Estimates, from a fitted model

Re: ML-estimated band gap E_g of B5.94Si0.06P
It's 3.26 electronvolts.
Re: ML-estimated highest phonon frequency of CrCuAs2S6
It's 454 cm^-1.
Re: ML-estimated bulk modulus K of Al0.6Ga0.4PO4 (No. 20)
It's 21.9 GPa.
Re: ML-estimated band gap E_g of BaTe2O5
It's 3.89 electronvolts.
Re: ML-estimated band gap E_g of LuNaK2Br6
It's 5.41 electronvolts.
Re: ML-estimated Debye θ of Yb1.2Au1.8Pd
It's 224 kelvin.
Re: ML-estimated refractive index of KBr0.7I0.3
It's 1.57.
Re: ML-estimated band gap E_g of Ba0.95Fe0.05Cd2As2
It's 0.54 electronvolts.
Re: ML-estimated coefficient of thermal conductivity of vanadium(III) oxyfluoride
It's 0.144 W/(cm K).
Re: ML-estimated Young's modulus of Eu3H5Au5
It's 80 gigapascals.
Re: ML-estimated band gap E_g of C8H22N2OBi2Cl8 (No. 14)
It's 2.96 electronvolts.
Re: ML-estimated cell parameter a of Dy3CoBS7 (P63)
It's 8.76 Å.
Re: ML-estimated elastic constant C12 of La2Ir2O7
It's 146 GPa.
Re: ML-estimated band gap E_g of WLuBrO4
It's 2.41 electronvolts.
Re: ML-estimated mean atomic volume of Mo4FeNa5O16 (space group No. 15)
It's 14.4 Å³.
Re: ML-estimated mean atomic volume of ZnH10C4S2O2
It's 10.3 Å³.